Q: What does ML-r2SCAN meta-GGA give for tetragonal Nb4PTc (space group P4/mcc)?
A: The Debye temperature Θ_D based on the mean phonon frequency ⟨ω⟩ is 373 K.

Q: What does ML-r2SCAN meta-GGA give for barite-type ClCsO4?
A: The Debye temperature Θ_D based on the mean phonon frequency ⟨ω⟩ is 819 K.

Q: What does ML-r2SCAN meta-GGA give for hexagonal H3O3Sc (space group P6_3/m)?
A: The Debye temperature Θ_D based on the mean phonon frequency ⟨ω⟩ is 1776 K.

Q: What does ML-r²SCAN+rVV10 give for cubic Ir2MgTe4 (space group Fd-3m)?
A: The Debye temperature Θ_D based on the mean phonon frequency ⟨ω⟩ is 293 K.

Q: What does ML-r²SCAN+rVV10 give for tetragonal Ag28GeMn7S28Te3 (space group I4mm)?
A: The Debye temperature Θ_D based on the mean phonon frequency ⟨ω⟩ is 294 K.

Task: estimate the ML-r²SCAN+rVV10 result for orthorhombic ClH2HgN (space group Pmma).
Answer: Debye temperature Θ_D based on the mean phonon frequency ⟨ω⟩ 1640 K

Task: estimate the ML-r2SCAN meta-GGA result for orthorhombic FeNi2 (space group Cmcm).
Answer: Debye temperature Θ_D based on the mean phonon frequency ⟨ω⟩ 397 K

Task: estimate the ML-r²SCAN+rVV10 result for triclinic Sn2H3CPO3Br2 (space group P-1).
Answer: Debye temperature Θ_D based on the mean phonon frequency ⟨ω⟩ 1230 K